compound, symmetry, functional, electron effective mass [m_e]
K2LaTe2Br, P-3m1, ML-r2SCAN+rVV10, 0.78
Ge28H28MnHf6O12, "P-1, No. 2", ML-r2SCAN+rVV10, 1.47
NaSbS2, C2/c, ML-r2SCAN+rVV10, 0.39
Mo3Bi4Y3Se2Br3O16, "P1, No. 1", ML-r²SCAN, 1.45
Rb2PbBr6, P21/c, ML-r2SCAN+rVV10, 0.56
VIn2ZnO6, "P1, No. 1", ML-r2SCAN+U, 3.0
CdCsAs, "C2/m, No. 12", ML-r2SCAN+rVV10, 0.170
KInSb4, C2, ML-r2SCAN+rVV10, 0.28
Cr2PbK2O8, "R-3m, No. 166", ML-r²SCAN, 2.65
HgSnCl4, C2/c, ML-r2SCAN+rVV10, 0.85
Cs2V2AgBr4F7, P-1, ML-r2SCAN+U, 18.5
CuIn5Te8, C2, ML-r2SCAN+rVV10, 0.135
AgNa2CsBr4, "Cmcm, No. 63", ML-r2SCAN+rVV10, 0.39
CuCrVCs3Br6Cl3, "C2/m, No. 12", ML-r2SCAN+U, 3.1
Cd3Si3Ag4Te13S10, "P4_2/mnm, No. 136", ML-r2SCAN+rVV10, 0.94
K2PoI6, I4/m, ML-r2SCAN+rVV10, 0.55
MgTl2GeSe7, C2/c, ML-r2SCAN+rVV10, 0.57
V2RbN7O6, "P-1, No. 2", ML-r²SCAN, 14.1
CoFr3F6, "P-1, No. 2", ML-r2SCAN+U, 48
AlPSeS3, "P1, No. 1", ML-r²SCAN, 0.82
C30H16LiN6O2, "P-1, No. 2", ML-r2SCAN+rVV10, 3.9
Ga3Cu5SiSO8, Pc, ML-r2SCAN+rVV10, 0.44
UAgNaS3, "P2_1/m, No. 11", ML-r²SCAN, 7.7
RbZnSO4Br, "P2_1/c, No. 14", ML-r²SCAN, 0.52
Nb2CoRa3O9, "C2/m, No. 12", ML-r2SCAN+U, 1.31
Nb2Ba3O8, "R-3m, No. 166", ML-r²SCAN, 0.62
Na2GeTiSe4, "Fmm2, No. 42", ML-r2SCAN+rVV10, 1.10
In4MgBaSiS10, "C2/c, No. 15", "ML-r2SCAN+rVV10, without spin-orbit coupling, over all directions", 0.33
CaZrSi2O7, C2, ML-r2SCAN+rVV10, 3.6
TiCsF3, "P2_1, No. 4", ML-r²SCAN, 7.3
C10H10BrClAs2OCr, "P-1, No. 2", ML-r2SCAN+rVV10, 6.8
Rh2Co2Sr3Ba3O12, "C2/c, No. 15", ML-r2SCAN+U, 20.5